Estimated by a model fitted to DFT

surrogate HSE gives a B vacancy complexed with F substituting for As in cubic BAs a pairing energy for p-type limit, EF = Ev (isolated defects minus complex) of 2.25 eV.
ML-HSE gives C in an interstitial position complexed with O substituting for N in AlN (remark: shallow levels aren't counted) a (2+/+) charge transition level above the VBM of 1.41 eV.
ML-HSE predicts that Ba_i diffusion in 3C-SiC (q = +2) has a migration barrier of 1.92 eV.
surrogate HSE predicts that Ca on Ga's site next to a vacancy of O in beta-Ga2O3 (C2/m) has a pairing energy for Ca_Ga[-] + V_O[2+] ⇌ (Ca_Ga-V_O)[+] (isolated defects minus complex) of 1.34 eV.
surrogate HSE predicts that K on Sn's site next to Mn on Sn's site in alpha-SnO (P4/nmm) has a pairing energy for EF = Ev + Eg/2 (isolated defects minus complex) of 0.35 eV.
ML-estimated HSE predicts that interstitial F next to interstitial H in diamond cubic Si (Fd-3m) has a pairing energy for F_i[+] + H_i[-] ⇌ (F_i-H_i)[0] (isolated defects minus complex) of 1.57 eV.
ML-estimated HSE gives Br substituting for O complexed with Al substituting for Hf in monoclinic HfO2 a pairing energy for Al_Hf[-] + Br_O[+] ⇌ (Al_Hf-Br_O)[0] (isolated defects minus complex) of 1.7 eV.
ML-HSE gives Mn in an interstitial position complexed with H in an interstitial position in fluorite CaF2 (remark: shallow levels aren't counted) a (2+/+) charge transition level above the VBM of 5.06 eV.
ML-HSE gives Ni in an interstitial position complexed with K in an interstitial position in cubic Y2O3 (Ia-3) (remark: shallow levels aren't counted) a (0/-) charge transition level above the VBM of 5.28 eV.
surrogate HSE predicts that Ni in an interstitial position complexed with a substitutional Be impurity in C (Fd-3m) has a pairing energy for Be_C[-] + Ni_i[+] ⇌ (Be_C-Ni_i)[0] (isolated defects minus complex) of 3.77 eV.
surrogate HSE predicts that K in an interstitial position complexed with I substituting for O in hafnon (HfSiO4) has a pairing energy for p-type limit, EF = Ev (isolated defects minus complex) of -0.75 eV.
ML-estimated HSE gives Sn substituting for Ga complexed with Se substituting for As in GaAs a pairing energy for neutral defects (isolated defects minus complex) of 0.16 eV.
surrogate HSE predicts that P substituting for O complexed with C substituting for O in theta-Al2O3 (C2/m) (remark: shallow levels aren't counted) has a (3+/2+) charge transition level above the VBM of 2.01 eV.
estimated HSE gives Sb on Ge's site next to interstitial Li in diamond-cubic Ge (Fd-3m) a pairing energy for neutral defects (isolated defects minus complex) of -0.08 eV.
surrogate HSE predicts that Te substituting for O complexed with Sn substituting for Ge in rutile GeO2 (P42/mnm) has a pairing energy for neutral defects (isolated defects minus complex) of -0.13 eV.
estimated HSE predicts that H in an interstitial position complexed with Sb substituting for Ga in GaN has a pairing energy for p-type limit, EF = Ev (isolated defects minus complex) of -0.93 eV.
estimated HSE predicts that Sb substituting for Mg complexed with Ga substituting for Mg in MgO has a pairing energy for Ga_Mg[+] + Sb_Mg[3+] ⇌ (Ga_Mg-Sb_Mg)[4+] (isolated defects minus complex) of -1.09 eV.
ML-estimated HSE predicts that N in an interstitial position complexed with Ca substituting for W in 2H-WS2 (P63/mmc) (remark: shallow levels aren't counted) has a (0/-) charge transition level below the CBM of 1.16 eV.
surrogate HSE gives O substituting for N complexed with In substituting for Si in β-Si3N4 a pairing energy for p-type limit, EF = Ev (isolated defects minus complex) of 0.98 eV.
ML-r²SCAN predicts that C_i diffusion in CdTe (q = -2) has a migration barrier of 0.89 eV.
surrogate HSE predicts that Sn on Mo's site next to Ti on Mo's site in 2H-MoS2 (P63/mmc) (remark: shallow levels aren't counted) has a (0/-) charge transition level above the VBM of 0.07 eV.
ML-estimated HSE gives vacancy-assisted diffusion of substitutional P on O sites in ZnO (q = -1) a migration barrier of 2.99 eV.
surrogate HSE gives Cu in an interstitial position complexed with Cl substituting for O in m-ZrO2 (remark: shallow levels aren't counted) a (3+/2+) charge transition level above the VBM of 2.06 eV.
ML-predicted HSE gives Nb substituting for In complexed with Cd substituting for In in InP a pairing energy for Cd_In[-] + Nb_In[2+] ⇌ (Cd_In-Nb_In)[+] (isolated defects minus complex) of 0.62 eV.
ML-predicted HSE predicts that Ga substituting for B complexed with F substituting for N in c-BN has a pairing energy for F_N[+] + Ga_B[0] ⇌ (F_N-Ga_B)[+] (isolated defects minus complex) of 1.33 eV.
surrogate r²SCAN gives Mn migration by the interstitial mechanism in LiTaO3 (R3c) (rhombohedral, charge 0) a migration barrier of 0.95 eV.
ML-HSE gives La migration by the interstitial mechanism in ZnTe (F-43m) (zinc-blende, charge +3) a migration barrier of 1.31 eV.
ML-predicted HSE gives Mg on Si's site next to interstitial Na in α-quartz SiO2 (P3221) a pairing energy for neutral defects (isolated defects minus complex) of 6.93 eV.
surrogate HSE gives Ca on Ga's site next to interstitial N in zinc-blende GaP (F-43m) (remark: shallow levels aren't counted) a (-/2-) charge transition level above the VBM of 1.56 eV.
ML-r²SCAN gives Ru_i diffusion in orthorhombic Si2N2O (q = +2) a migration barrier of 0.78 eV.
surrogate HSE predicts that Si substituting for O complexed with In substituting for Zr in ordered Hf0.5Zr0.5O2 (Pc) (ordered alloy) (remark: shallow levels aren't counted) has a (3+/+) charge transition level above the VBM of 3.02 eV.
ML-estimated r²SCAN predicts that C_i diffusion in zircon-type ZrSiO4 (q = +4) has a migration barrier of 1.87 eV.